{"compound": "tetragonal La3Mg9Rh6Si", "space_group": "I-4, #82", "system": "neutral V(Rh), Rh-rich conditions", "method": "ML-r2SCAN meta-GGA", "E_form [eV]": 1.15}
{"compound": "monoclinic AsOsS", "space_group": "P2_1, #4", "system": "neutral V(Os), Os-rich conditions", "method": "ML-r2SCAN meta-GGA", "E_form [eV]": 3.31}
{"compound": "orthorhombic Cr9O48Ta16", "space_group": "Imm2, #44", "system": "neutral V(O), O-rich conditions", "method": "ML-r2SCAN meta-GGA", "E_form [eV]": 5.12}
{"compound": "Ce3Th3O11", "space_group": "Pm", "system": "neutral Ce vacancy, Ce-rich", "method": "ML-r²SCAN+U", "E_form [eV]": 5.88}
{"compound": "tetragonal Ba3GeSe4Te", "space_group": "I4/mcm, #140", "system": "neutral V(Te), Te-rich conditions", "method": "ML-r2SCAN meta-GGA", "E_form [eV]": 1.80}
{"compound": "Co5Rh3", "space_group": "Cmmm", "system": "neutral Rh vacancy, Rh-rich", "method": "ML-r2SCAN meta-GGA", "E_form [eV]": 1.70}
{"compound": "rhombohedral SSeZn2", "space_group": "R3m, #160", "system": "neutral V(Zn), Zn-rich conditions", "method": "ML-r²SCAN+rVV10", "E_form [eV]": 3.91}
{"compound": "triclinic AgF6Pd", "space_group": "P-1, #2", "system": "neutral V(F), F-rich conditions", "method": "ML-r2SCAN meta-GGA", "E_form [eV]": 2.10}
{"compound": "monoclinic Ge2O7Y2", "space_group": "P2_1/m, #11", "system": "neutral V(Ge), Ge-rich conditions", "method": "ML-r2SCAN meta-GGA", "E_form [eV]": 9.26}
{"compound": "tetragonal CdIn2N4Sn", "space_group": "I-42m, #121", "system": "neutral V(N), N-rich conditions", "method": "ML-r2SCAN meta-GGA", "E_form [eV]": 0.45}
{"compound": "LaPO4", "space_group": "I41/amd", "system": "neutral O vacancy, O-rich", "method": "ML-r2SCAN meta-GGA", "E_form [eV]": 5.24}
{"compound": "BaGdCuSe3", "space_group": "Cmcm", "system": "neutral Gd vacancy, Gd-rich", "method": "ML-r²SCAN+rVV10", "E_form [eV]": 7.35}
{"compound": "cubic Cs2OTe", "space_group": "Fm-3m, #225", "system": "neutral V(O), O-rich conditions", "method": "ML-r²SCAN+rVV10", "E_form [eV]": 2.60}
{"compound": "tetragonal Ag18Al16La9Mg15", "space_group": "P-4m2, #115", "system": "neutral V(Mg), Mg-rich conditions", "method": "ML-r2SCAN meta-GGA", "E_form [eV]": 1.17}
{"compound": "orthorhombic Ga9Ir3Sr2", "space_group": "Cmcm, #63", "system": "neutral V(Ga), Ga-rich conditions", "method": "ML-r2SCAN meta-GGA", "E_form [eV]": 1.63}
{"compound": "rhombohedral B2CaS4", "space_group": "R-3, #148", "system": "neutral V(B), B-rich conditions", "method": "ML-r²SCAN+rVV10", "E_form [eV]": 3.14}